Approximate values from a learned model:

Within ML-r2SCAN+rVV10, Co(0001) on C(0001) (graphite structure) (remark: this method failed a lab check) is found to have a work of adhesion (at most twice the metal's surface energy) of 0.475 J/m².
Within ML-r2SCAN and HSE06, BaMnAsF in C2/m is found to have a reflectance below the gap of 0.180.
Within ML-r2SCAN + SOC, Rb11Hg6Sb2I6F27 in P-1 is found to have a valence spin splitting coefficient α of 0.0000 eV Å.
Within ML-r2SCAN+U, Ga₂Mn₂O₇ in #2 is found to have a highest phonon frequency of 812 cm-1.